Surrogate-model predictions

Crystal; Symmetry; System; Theory; Result
w-aluminum nitride; -; Liᵢ–Na_Al; surrogate HSE06; association energy (isolated defects minus complex) for Na_Al′′ + Liᵢ• ⇌ (Na_Al-Liᵢ)′ 1.68 eV
wurtzite beryllium oxide; P6₃mc, no. 186; interstitial S (Sᵢ) diffusion, charge state -2; surrogate r2SCAN; migration barrier 2.28 eV
β-gallium oxide; C2/m, no. 12; interstitial Mn (Mnᵢ) diffusion, charge state 0; ML-r2SCAN; migration barrier 0.07 eV
wurtzite GaN; P63mc; Y on Ga's site next to Zn on Ga's site; ML-HSE06; association energy (isolated defects minus complex) for neutral pair from neutral constituents 0.12 eV
ordered zinc-blende SiGe; F4̄3m, no. 216; interstitial Ru (Ruᵢ) diffusion, charge state +2; surrogate r2SCAN; migration barrier 1.22 eV
α-SnO; P4/nmm; As on O's site next to a vacancy of O; estimated HSE06; association energy (isolated defects minus complex) for As_O′ + V_O•• ⇌ (As_O-V_O)• 0.97 eV
HfZrO4; Pc; C on Zr's site next to Fe on Zr's site, an ordered alloy; ML-predicted HSE06; association energy (isolated defects minus complex) for C_Zr× + Fe_Zr′ ⇌ (C_Zr-Fe_Zr)′ 0.35 eV
ZnS; F-43m; Pt migration by the interstitial mechanism, zinc-blende, charge +1; ML-predicted HSE06; migration barrier 0.49 eV
4H-silicon carbide; -; Hᵢ–Au_C; ML-estimated HSE06; association energy (isolated defects minus complex) for Fermi level at the conduction band minimum 0.32 eV
zinc-blende boron arsenide; -; Hᵢ–Te_As; surrogate HSE06; association energy (isolated defects minus complex) for neutral pair from neutral constituents 1.77 eV
sinoite (disilicon dinitride oxide); -; Zn_Si–Sn_Si; ML-estimated HSE06; association energy (isolated defects minus complex) for neutral pair from neutral constituents 0.36 eV
rutile germanium dioxide; -; Niᵢ–Hᵢ; estimated HSE06; association energy (isolated defects minus complex) for Hᵢ• + Niᵢ× ⇌ (Hᵢ-Niᵢ)• 0.43 eV
fluorite-type calcium fluoride; Fm3̄m, no. 225; interstitial Si (Siᵢ) diffusion, charge state -2; ML-estimated r2SCAN; migration barrier 1.04 eV
zinc-blende ZnSe; F-43m; Sc on Zn's site next to interstitial C; estimated HSE06; association energy (isolated defects minus complex) for Sc_Zn• + Cᵢ× ⇌ (Sc_Zn-Cᵢ)• 0.38 eV
wurtzite zinc oxide; P6₃mc, no. 186; interstitial Ar (Arᵢ) diffusion, charge state 0; ML-predicted r2SCAN; migration barrier 0.8 eV
sapphire (alumina); -; Cuᵢ–In_Al; ML-estimated HSE06; association energy (isolated defects minus complex) for Fermi level at the conduction band minimum 0.55 eV